Machine-learning estimates, not calculations

Task: estimate the estimated r2SCAN result for B in interstitial configuration [+3] in Cu2O (Pn-3m) (cuprite).
Answer: migration enthalpy 0.89 eV

Task: estimate the estimated r2SCAN result for Ga in interstitial configuration [0] in germanium.
Answer: migration enthalpy 0.91 eV

Q: What does estimated r2SCAN give for Fe on interstitial sites, q = 0 in GaN (wurtzite)?
A: The hopping barrier for long-range diffusion is 0.91 eV.

Task: estimate the estimated r2SCAN result for the -2 state of Si(i) in zinc-blende BAs.
Answer: long-range migration barrier 1.55 eV

Q: What does surrogate r2SCAN give for the Be_N–V_N complex in rock-salt ZrN?
A: The migration energy is 3.68 eV.

Task: estimate the ML-HSE06 result for Se substituting N and migrating via a N vacancy [+2] in Si3N4 (P63/m) (β-phase).
Answer: diffusion barrier 5.25 eV

Q: What does surrogate HSE06 hybrid DFT give for vanadium interstitial migration in zinc blende CdTe (F4̄3m) (charge state +3)?
A: The migration barrier is 1.11 eV.

Task: estimate the surrogate r2SCAN result for vacancy-mediated Hf_Ta (V_Ta partner) in TaN (WC-type).
Answer: kinetic barrier to long-range diffusion 4.12 eV

Q: What does ML-predicted r2SCAN give for mobile interstitial C, q = +4 in In2O3 (Ia-3) (bixbyite)?
A: The migration barrier is 1.66 eV.

Q: What does ML-estimated r2SCAN give for vacancy-assisted Sr on Al sites (with V_Al) [-4] in Al2O3 (corundum)?
A: The migration enthalpy is 2.75 eV.

Q: What does estimated r2SCAN give for Ta migration by the vacancy mechanism in Si (Fd-3m) (diamond-cubic, on Si's site, paired with a vacancy of Si, charge +1)?
A: The migration enthalpy is 2.05 eV.

Task: estimate the ML-r2SCAN result for migration of interstitial rhenium in SiGe (F-43m) (ordered zinc-blende, charge 0).
Answer: energy barrier for diffusion (excluding formation) 1.33 eV